These calculated values have been blurred a little, so none is exact.

Approximate HSE06 | Cr migration by the interstitial mechanism in GeO2 (P3121, α-quartz, charge +2, unpaired electrons: 4) | energy barrier for migration along [0 0 1] | about 0.1 eV
For the CBO (Al₀.₁₂₅Ga₀.₈₇₅N relative to In₀.₁₂₅Ga₀.₈₇₅N) for the InₓGa₁₋ₓN (x = 0.125)/AlₓGa₁₋ₓN (x = 0.125) heterojunction on a (0001) GaN substrate, the approximate HSE06 + spin-orbit coupling value is about 0.7 eV.
For reference, the approximate r2SCAN+rVV10 with HSE06 band edges Schottky barrier height for electrons for Cu (111) on a La₂SiO₅ (100) substrate is 2.79 eV.
Here the migration barrier ΔEm in all three dimensions (upper limit) for interstitial chlorine diffusion in rutile germanium dioxide (charge state -1) (remark: In r2SCAN a form with the displaced host atom further from the guest, or the host further rearranged, lies up to 0.3 eV below the lowest compact form) is given by approximate r2SCAN as 0.00 eV.
[approximate HSE06] The association energy (> 0 is attractive) for neutral defects for a complex of a phosphorus substitutional on silicon and a phosphorus substitutional on silicon in zinc-blende SiGe (ordered arrangement of the alloy atoms) (remark: P_Si–P_Si can rearrange into a lower defect; P_Si(+1) can rearrange into a lower defect) is -0.1 eV.
For V_C-mediated N_C diffusion in rock-salt titanium carbide, we find the approximate r2SCAN energy at the top of the highest solute-atom jump to be about 4.1 eV.
We report the approximate HSE06 interfacial segregation energy (Si bulk reference) for interstitial sodium at the interface of silicon grown on (001)-oriented Si₀.₇₅Ge₀.₂₅ (1.66×10¹⁴ cm⁻²) (remark: the alloy is an ordered stand-in) as -0.2 eV.
Property: rigid work of separation; system: Tl₃Ir in contact with a-Al₂O₃ (remark: a learned potential made the glass); approximate r2SCAN value: about 0.2 J m-2.
Our approximate r2SCAN (VASP, unrelaxed, k points: 2) estimate of the electron injection barrier shift for sample 8 of the Si/amorphous Ti₀.₅₀Si₀.₅₀ junction with Si replaced by Se at site 13 of the film (neighbour shell of 6 Ti and 1 Si) is -0.02 eV.
When MgAl₂Se₄ (0001) deposited on ZnCl₂ (110) is treated with approximate r2SCAN+rVV10 with HSE06 band edges, the VBO (MgAl₂Se₄ relative to ZnCl₂) is about 3.44 eV.
System: a complex of a hydrogen interstitial defect and a vacancy on the tungsten sublattice in 2H-tungsten disulfide (P6₃/mmc, no. 194); functional: approximate HSE06; double acceptor level (-1/-2) below Ec: 0.94 eV.
